InAlP (In fraction 0.1875)–AlGaAs (Al fraction 0.4375) heterointerface, coherently strained to (001)-oriented Si<sub>0.25</sub>Ge<sub>0.75</sub> by ML-HSE06 with spin–orbit coupling (remark: this method failed a lab check) => valence band offset E<sub>v</sub>(In<sub>0.1875</sub>Al<sub>0.8125</sub>P) − E<sub>v</sub>(Al<sub>0.4375</sub>Ga<sub>0.5625</sub>As) -0.65 eV
SiGe (Ge fraction 0.90625)–SiGe (Ge fraction 0.59375) heterointerface, coherently strained to (110)-oriented GaAs by ML-HSE06 with spin–orbit coupling (remark: this method failed a lab check) => valence band offset E<sub>v</sub>(Si<sub>0.09375</sub>Ge<sub>0.90625</sub>) − E<sub>v</sub>(Si<sub>0.40625</sub>Ge<sub>0.59375</sub>) 0.20 eV
Hg0.6875Zn0.3125S0.6875Te0.3125/In0.125Al0.75Ga0.125As0.0625P0.0625Sb0.875 on GaSb(001) by ML-HSE06 with spin–orbit coupling (remark: this method failed a lab check) => valence band offset E<sub>v</sub>(Hg<sub>0.6875</sub>Zn<sub>0.3125</sub>S<sub>0.6875</sub>Te<sub>0.3125</sub>) − E<sub>v</sub>(In<sub>0.125</sub>Al<sub>0.75</sub>Ga<sub>0.125</sub>As<sub>0.0625</sub>P<sub>0.0625</sub>Sb<sub>0.875</sub>) -0.42 eV
CdMgTe (Cd fraction 0.125)–Zn<sub>0.375</sub>Cd<sub>0.625</sub>S<sub>0.25</sub>Te<sub>0.75</sub> heterointerface, coherently strained to (001)-oriented Hg<sub>0.625</sub>Zn<sub>0.375</sub>Te by ML-HSE06 with spin–orbit coupling (remark: this method failed a lab check) => valence band offset E<sub>v</sub>(Cd<sub>0.125</sub>Mg<sub>0.875</sub>Te) − E<sub>v</sub>(Zn<sub>0.375</sub>Cd<sub>0.625</sub>S<sub>0.25</sub>Te<sub>0.75</sub>) -0.50 eV